Values estimated by a neural network (not calculations).

When AgPd2S3 (P-3m1) is calculated with ML-DFT-r2SCAN, the conduction-band effective mass along c is 0.55 m_0.
When AlCr<sub>2</sub>SiGe<sub>2</sub>Te<sub>9</sub> (P-31m) is calculated with ML-r2SCAN+rVV10 and r2SCAN, the polaronic hole mass is 0.56 m_0.
We ran ML-r2SCAN+rVV10 on the (40-1) surface of Al4S3 (C2) and found that its directionally averaged tensile surface stress is 0.54 N/m.
We ran ML-DFT-r2SCAN on PtInTeO6 (P42nm) and found that its interband part of Im ε(ω) at a photon energy of 5 eV is 3.83.
When La<sub>3</sub>Fe<sub>2</sub>Ge<sub>4</sub> (C2/m) is calculated with ML-DFT-r2SCAN, the −ε<sub>1</sub>/ε<sub>2</sub> at 633 nm is 0.00.
We ran ML-r2SCAN+U on Ba5Mn3Mo2O15 (R-3m) and found that its mean atomic volume is 13.8 Å3/atom.
We ran ML-r2SCAN with HSE06 band edges on a GdB<sub>2</sub> contact to SiGe(110) (remark: this method failed a lab check; 4f levels left out) and found that its hole Schottky barrier is 0.37 eV.
We ran ML-r2SCAN + SOC on N<sub>2</sub>TeBa<sub>2</sub> (R-3m) and found that its SOC-induced valence-band spin splitting is 0.00 meV.
When Sn<sub>15</sub>Rb<sub>17</sub>NO<sub>2</sub> (P-1) is calculated with ML-DFT-r2SCAN, the r2SCAN-calculated gap in the absence of spin-orbit effects is 0.85 eV.
When Sc4CNS2 (P-3m1) is calculated with ML-DFT-r2SCAN, the dielectric loss factor ε″ at 633 nm wavelength is 5.9.
When Ni<sub>2</sub>TiOF<sub>6</sub> (Cc) is calculated with ML-DFT-HSE06, the magnetic moment is 0.000 μB/atom.
We ran ML-DFT-r2SCAN on V<sub>6</sub>Be<sub>6</sub>N (Fd-3m) and found that its mean atomic volume is 9.98 Å3/atom.
When SrCu<sub>3</sub>In<sub>4</sub> (P4/mmm) is calculated with ML-DFT-r2SCAN, the interband ε<sub>2</sub> averaged over 800–2500 nm is 36.1.
We ran ML-DFT-r2SCAN on NiSc<sub>2</sub>O<sub>4</sub> (Pnma) and found that its highest LO phonon frequency at Γ is 718 1/cm.
We ran ML-r2SCAN+rVV10 on a film of TmN(100) [Fm-3m] on Cu<sub>3</sub>PSe<sub>4</sub>(110) [Pmn2<sub>1</sub>] and found that its potential step due to the interface dipole is -1.02 eV.
When Ca<sub>2</sub>Cu<sub>4</sub>SbAs<sub>3</sub> (P-4m2) is calculated with ML-DFT-r2SCAN, the stiffness matrix element C<sub>44</sub> is 31.3 GPa.